Properties predicted by machine learning for materials that may not exist (not first-principles results):

formula, theory, areal energy density of the interface [J/m²]
ScPt/Ge(110) Schottky junction, ML-r2SCAN meta-GGA, 0.4
ScPt3 on BeTe(001), ML-r2SCAN meta-GGA, 0.7
ZrGe2/BAs(001) Schottky junction, ML-r2SCAN meta-GGA, 0.5
Mn2Ga5 on SiGe(001), ML-r2SCAN meta-GGA, 1.4
IrGa/Cd2SeTe(001) Schottky junction, ML-r2SCAN meta-GGA, 0.7
Ir2Si/AlN(0001) Schottky junction, ML-r2SCAN meta-GGA, 1.8
Hf3Si2/O-terminated diamond(111) Schottky junction, ML-r2SCAN meta-GGA, -5.7
Rh3Te2 on GaAs(110), ML-r2SCAN meta-GGA, 0.4
Mo2N/AlGaN2(0001) Schottky junction, ML-r2SCAN meta-GGA, 1.3
ScPd2Ga on AlGaN2(0001), ML-r2SCAN meta-GGA, 0.7
VCoSi/3C-SiC(001) Schottky junction, ML-r2SCAN meta-GGA, 2.6
V3B2 on H-terminated diamond(111), ML-r2SCAN meta-GGA, 2.4
Tb/AlGaN2(000-1) Schottky junction, ML-r2SCAN meta-GGA, -1.9
LuSi/Ge(111) Schottky junction, ML-r2SCAN meta-GGA, 0.3
TiGe2/GaP(110) Schottky junction, ML-r2SCAN meta-GGA, 0.9
Pd on GaN(0001), ML-r2SCAN meta-GGA, 0.2
Ni4B3/CdS(0001) Schottky junction, ML-r2SCAN meta-GGA, 1.3
TiN/CdSe(10-10) Schottky junction, ML-r2SCAN meta-GGA, 1.3
NbPtSi on AlGaSb2(001), ML-r2SCAN meta-GGA, 1.0
ReO3/GaN(000-1) Schottky junction, ML-r2SCAN meta-GGA, -1.2
"RuGa/Si(111) Schottky junction, with interfacial Ba", ML-r2SCAN meta-GGA, -0.1
Ta5Si3/InGaAs2(001) Schottky junction, ML-r2SCAN meta-GGA, 1.2
Be5Au/SiGe(110) Schottky junction, ML-r2SCAN meta-GGA, 1.0
ScCu2Ga/BAs(001) Schottky junction, ML-r2SCAN meta-GGA, 0.3
RuB2/CdZnTe2(110) Schottky junction, ML-r2SCAN meta-GGA, 1.5
"NiAl on Si(111), with segregated Sr", ML-r2SCAN meta-GGA, 0.7
"Pt2Ga3/Si(001) Schottky junction, with interfacial Li", ML-r2SCAN meta-GGA, 0.4
RuZn3/SiGe(001) Schottky junction, ML-r2SCAN meta-GGA, 0.8
Zr5Ge3/β-Ga2O3(001) Schottky junction, ML-r2SCAN meta-GGA, -2.1
Nb2Se3 on Ge(001), ML-r2SCAN meta-GGA, 0.9
VZn3 on BP(110), ML-r2SCAN meta-GGA, 1.7
ZrCr2/GaN(000-1) Schottky junction, ML-r2SCAN meta-GGA, -0.3